Machine-learning estimates for real and hypothetical materials (not simulated directly).

* orthorhombic ordered Ba₀.₅Ca₀.₅Li₂As₂ in Pna2₁, no. 33: ML-r²SCAN effective mass of holes 0.55 m₀
* tetragonal ordered Hg₀.₂₅Cd₀.₅Zn₀.₂₅Te in P-4m2, no. 115: ML-r²SCAN+rVV10 effective mass of holes 0.52 m₀
* cubic Ca₂AlNbO₆ in Fm-3m, no. 225: ML-r²SCAN effective mass of holes 1.62 m₀
* tetragonal KCsMoO₂Cl₄ in P4/nmm, no. 129: ML-r²SCAN effective mass of holes 3.11 m₀
* SrAg2PoSe3O in P1: ML-r²SCAN+rVV10 effective mass of holes 0.46 m₀
* triclinic HfV₂Cu₇O₁₃ in P1, no. 1: ML-r²SCAN+U effective mass of holes 8.5 m₀
* triclinic C₁₆H₂₂N₂O₄S in P1, no. 1: ML-r²SCAN+rVV10 effective mass of holes 12.3 m₀
* rhombohedral Ca₃MgGe₃Se₇ in R3, no. 146: ML-r²SCAN effective mass of holes 0.74 m₀
* orthorhombic Ho₂SiO₄Te in Pbcm, no. 57: ML-r²SCAN effective mass of holes 0.74 m₀
* monoclinic Ag₅NbO₅ in C2/m, no. 12: ML-r²SCAN effective mass of holes 2.04 m₀
* monoclinic Y₃Sn₄RhF₂₈ in P2₁/c, no. 14: ML-r²SCAN effective mass of holes 41 m₀
* tetragonal SrCeMgZn₂F₁₂ in I-4, no. 82: ML-r²SCAN effective mass of holes 10.2 m₀
* monoclinic ordered SmAl₀.₅In₀.₅Ga₂S₆ in C2/c, no. 15: ML-r²SCAN effective mass of holes 1.84 m₀
* Cr8Ga12Se15S15 in Cm: ML-HSE06 with spin–orbit coupling effective mass of holes 2.76 m₀
* orthorhombic K₃InF₆ in Pmmn, no. 59: ML-r²SCAN effective mass of holes 13.7 m₀
* monoclinic SrN₂I₂ in C2/m, no. 12: ML-r²SCAN+rVV10 effective mass of holes 2.79 m₀
* C6H4Cl2CuN2S in P21/m: ML-r²SCAN+rVV10 effective mass of holes 7.2 m₀
* rhombohedral KAg₂AsCl₆ in R-3, no. 148: ML-r²SCAN+rVV10 effective mass of holes 7.4 m₀
* triclinic Y₆IrI₁₀ in P-1, no. 2: ML-r²SCAN+rVV10 effective mass of holes 2.01 m₀
* orthorhombic K₄BiF in Cmcm, no. 63: ML-r²SCAN+rVV10 effective mass of holes 1.29 m₀
* monoclinic Mg₈Ga₂SiTe₁₁S₂ in C2, no. 5: ML-r²SCAN+rVV10 effective mass of holes 1.04 m₀
* GdSBr12Cl4 in P-1: ML-r²SCAN+rVV10 effective mass of holes 5.1 m₀
* C16H12N8Zn in C2/c: ML-r²SCAN+rVV10 effective mass of holes 9.5 m₀
* tetragonal CdBeTe₂ in I-42d, no. 122: ML-HSE06 with spin-orbit coupling where it matters, averaged at 300 K, over all directions HSE06 mean hole effective mass mh* 0.48 m₀
* orthorhombic La₂CuSbO₇ in Imma, no. 74: ML-r²SCAN+U effective mass of holes 2.19 m₀
* cubic Li₆MgPuO₆ in F-43m, no. 216: ML-r²SCAN effective mass of holes 13.4 m₀
* YAl3N4 in P63mc: ML-r²SCAN effective mass of holes 2.74 m₀
* triclinic N₁₂H₂₀Cl₂PtSe₂ in P-1, no. 2: ML-r²SCAN+rVV10 effective mass of holes 9.1 m₀
* β-uranyl dihydroxide: ML-r²SCAN+rVV10 effective mass of holes 4.0 m₀
* monoclinic Ca₂MnTaO₆ in P2₁/m, no. 11: ML-r²SCAN+U effective mass of holes 2.89 m₀
* monoclinic ordered Mg₀.₅Cd₀.₅SbSe₂Br in C2/m, no. 12: ML-r²SCAN+rVV10 effective mass of holes 0.85 m₀
* cubic RaPb₃Cl₈ in Pm-3m, no. 221: ML-r²SCAN+rVV10 effective mass of holes 1.66 m₀